These calculated values have been blurred a little, so none is exact

According to approximate HSE06, the complex formed by the O self-interstitial and Nb substituting for Zr in baddeleyite (zirconium dioxide) (remark: Nb_Zr–O_i(+1) is lower with its parts further apart) has a (+/2+) defect level below the bottom of the conduction band of 4.25 eV.
At the approximate HSE06 level, Y substituting for Ca in alpha-calcium fluoride (remark: the host may rearrange around Y_Ca(-1)) shows a (-/+) defect level below the bottom of the conduction band of 0.61 eV.
At the approximate HSE06 level, the complex formed by interstitial Li and Sr substituting for Hf in monoclinic hafnia (space group P21/c, #14) (remark: the host may rearrange around Sr_Hf–Li_i(+1)) shows a (-/+) defect level below the bottom of the conduction band of 4.65 eV.
At the approximate HSE06 level, the complex formed by Hf substituting for Al and C substituting for O in sapphire (aluminum oxide) (remark: C_O–Hf_Al(+4) may not be converged; the host may rearrange around C_O–Hf_Al(+4)) shows a (3+/4+) defect level below the bottom of the conduction band of 6.23 eV.